At the ML-HSE06 level, a Mn-for-Sn substitution (Mn_Sn) in SnO2 (tin dioxide) in Pbca (remark: further charges may be stable) shows a (0/−1) CTL above the VBM of 2.6 eV.
At the ML-r²SCAN+rVV10 with HSE06 band edges level, a Cu vacancy (V_Cu) in BaCu2SiTe4 in I-42m (remark: further charges may be stable) shows a (0/−1) CTL above the VBM of 0.0 eV.
According to ML-HSE06, a P interstitial (P_i) in Ag2K4AsP in Amm2 (remark: further charges may be stable) has a (0/−1) CTL above the VBM of 1.2 eV.
At the ML-HSE06 level, a N interstitial (N_i) in In4MgYN5 in R3 (remark: further charges may be stable) shows a (0/−1) CTL above the VBM of 1.1 eV.